Estimated by a model fitted to DFT

formula, symmetry, system, theory, remark, transition level ε(-1/0) measured down from the CBM [eV]
zinc-blende GaAs, F-43m, Cu on Ga's site next to Ge on Ga's site, surrogate DFT-HSE06, shallow levels aren't counted, 1.09